Machine-learning estimates, not calculations

Task: estimate the estimated DFT-HSE06 result for Ge on In's site next to interstitial Ni in bixbyite In2O3 (space group Ia-3).
Answer: Eb (positive if bound) for EF = Ev + Eg/2 -0.48 eV

Task: estimate the ML-estimated DFT-HSE06 result for the Ge_Al–F_i center in theta-Al2O3.
Answer: Eb (positive if bound) for n-type limit, EF = Ec -0.05 eV

Task: estimate the surrogate DFT-HSE06 result for Ag on Si's site next to B on Si's site in alpha-quartz SiO2 (space group P3221).
Answer: Eb (positive if bound) for Ag_Si (q = -2) + B_Si (q = -1) -> (Ag_Si-B_Si) (q = -3) -0.58 eV

Q: What does surrogate DFT-HSE06 give for Y on Hf's site next to interstitial Co in monoclinic HfO2 (space group P21/c)?
A: The Eb (positive if bound) for Fermi level at the host's own trapped hole's level is 0.44 eV.

Q: What does surrogate DFT-HSE06 give for the Ge_Hf–Sb_Hf center in HfZrO4 (space group Pc, #7) (modeled as an ordered alloy)?
A: The Eb (positive if bound) for neutral defects is 0.19 eV.

Q: What does estimated DFT-HSE06 give for the Ba_W–Si_W center in 2H-WSe2?
A: The Eb (positive if bound) for Ba_W (q = +1) + Si_W (q = 0) -> (Ba_W-Si_W) (q = +1) is 1.24 eV.

Task: estimate the estimated DFT-HSE06 result for the Ca_Ga–Cr_i center in GaN.
Answer: Eb (positive if bound) for neutral defects 3.21 eV

Task: estimate the ML-estimated DFT-HSE06 result for the Co_i–H_i center in InGaZnO4 (space group P2/m, #10) (modeled as an ordered alloy).
Answer: Eb (positive if bound) for neutral defects -0.13 eV

Q: What does ML-estimated DFT-HSE06 give for the Be_Ge–P_Ge center in alpha-quartz GeO2 (space group P3121, #152)?
A: The Eb (positive if bound) for Be_Ge (q = 0) + P_Ge (q = +1) -> (Be_Ge-P_Ge) (q = +1) is 0.58 eV.

Task: estimate the estimated DFT-HSE06 result for the In_Si–Zn_Si center in 4H-SiC (space group P63mc, #186).
Answer: Eb (positive if bound) for In_Si (q = -1) + Zn_Si (q = -1) -> (In_Si-Zn_Si) (q = -2) -0.26 eV

Task: estimate the estimated DFT-HSE06 result for interstitial Cr next to interstitial vanadium (V, which isn't a vacancy) in diamond cubic Si (space group Fd-3m).
Answer: Eb (positive if bound) for Cr_i (q = +1) + vanadium_i (q = 0) -> (Cr_i-vanadium_i) (q = +1) 1.03 eV

Task: estimate the estimated DFT-HSE06 result for the Se_Ge–Mn_i center in Ge.
Answer: Eb (positive if bound) for EF = Ev + Eg/2 0.02 eV

Task: estimate the estimated DFT-HSE06 result for the Fe_Cu–Li_Cu center in Cu2O (space group Pn-3m, #224).
Answer: Eb (positive if bound) for EF = Ev + Eg/2 0.19 eV

Task: estimate the estimated DFT-HSE06 result for interstitial Li next to interstitial Li in zinc-blende InP (space group F-43m).
Answer: Eb (positive if bound) for Li_i (q = +1) + Li_i (q = +1) -> (Li_i-Li_i) (q = +2) -0.29 eV

Q: What does ML-estimated DFT-HSE06 give for the P_N–S_N center in AlN?
A: The Eb (positive if bound) for P_N (q = +2) + S_N (q = +1) -> (P_N-S_N) (q = +3) is -0.6 eV.

Task: estimate the estimated DFT-HSE06 result for Sc on Zn's site next to interstitial H in wurtzite ZnO (space group P63mc).
Answer: Eb (positive if bound) for Sc_Zn (q = +1) + H_i (q = +1) + 2 e⁻ -> (Sc_Zn-H_i) (q = 0) -0.38 eV

Q: What does ML-predicted DFT-HSE06 give for the B_Sc–F_O center in bixbyite Sc2O3?
A: The Eb (positive if bound) for B_Sc (q = 0) + F_O (q = +1) -> (B_Sc-F_O) (q = +1) is 0.73 eV.

Q: What does ML-DFT-HSE06 give for the C_Se–Mg_Zn center in ZnSe?
A: The Eb (positive if bound) for C_Se (q = +2) + Mg_Zn (q = 0) -> (C_Se-Mg_Zn) (q = +2) is 0.35 eV.

Task: estimate the ML-DFT-HSE06 result for the Al_Zr–Li_Zr center in monoclinic ZrO2 (space group P21/c, #14).
Answer: Eb (positive if bound) for Al_Zr (q = -1) + Li_Zr (q = -1) -> (Al_Zr-Li_Zr) (q = -2) 0.84 eV

Q: What does ML-predicted DFT-HSE06 give for the V_O–Li_i center in rutile (TiO2)?
A: The Eb (positive if bound) for V_O (q = 0) + Li_i (q = +1) -> (V_O-Li_i) (q = +1) is 0.21 eV.

Task: estimate the estimated DFT-HSE06 result for the Be_Mg–Na_Mg center in MgO.
Answer: Eb (positive if bound) for neutral defects 0.96 eV

Task: estimate the surrogate DFT-HSE06 result for the Li_Ga–Te_O center in monoclinic Ga2O3.
Answer: Eb (positive if bound) for Li_Ga (q = -2) + Te_O (q = 0) -> (Li_Ga-Te_O) (q = -2) 0.63 eV

Q: What does ML-predicted DFT-HSE06 give for the C_O–V_La center in hexagonal La2O3 (space group P-3m1, #164)?
A: The Eb (positive if bound) for C_O (q = +6) + V_La (q = -1) -> (C_O-V_La) (q = +5) is 3.61 eV.

Q: What does ML-predicted DFT-HSE06 give for the Mg_C–Cl_i center in cubic diamond (C)?
A: The Eb (positive if bound) for Mg_C (q = -1) + Cl_i (q = +1) -> (Mg_C-Cl_i) (q = 0) is 4.13 eV.

Q: What does ML-DFT-HSE06 give for the Ca_Ga–Te_P center in GaP?
A: The Eb (positive if bound) for neutral defects is 2.65 eV.

Q: What does surrogate DFT-HSE06 give for K on Sn's site next to Li on Sn's site in rutile SnO2 (space group P42/mnm)?
A: The Eb (positive if bound) for neutral defects is 3.16 eV.

Q: What does surrogate DFT-HSE06 give for the Ga_W–Mo_W center in 2H-WS2?
A: The Eb (positive if bound) for Ga_W (q = -3) + Mo_W (q = 0) -> (Ga_W-Mo_W) (q = -3) is -0.22 eV.

Q: What does ML-DFT-HSE06 give for the H_i–Mn_i center in zinc-blende SiGe (modeled as an ordered alloy)?
A: The Eb (positive if bound) for H_i (q = -1) + Mn_i (q = +2) -> (H_i-Mn_i) (q = +1) is 1.58 eV.

Q: What does ML-predicted DFT-HSE06 give for the B_Si–Sn_Si center in beta-Si3N4 (space group P63/m, #176)?
A: The Eb (positive if bound) for p-type limit, EF = Ev is 0.32 eV.

Q: What does ML-predicted DFT-HSE06 give for the N_O–Y_Be center in wurtzite BeO (space group P63mc, #186)?
A: The Eb (positive if bound) for n-type limit, EF = Ec is -0.08 eV.

Q: What does ML-DFT-HSE06 give for the Cl_N–F_N center in Si2N2O (space group Cmc21, #36)?
A: The Eb (positive if bound) for Cl_N (q = 0) + F_N (q = -2) -> (Cl_N-F_N) (q = -2) is 1.19 eV.

Q: What does ML-predicted DFT-HSE06 give for the As_Si–Be_Hf center in hafnon (HfSiO4)?
A: The Eb (positive if bound) for As_Si (q = -3) + Be_Hf (q = -2) -> (As_Si-Be_Hf) (q = -5) is -1.14 eV.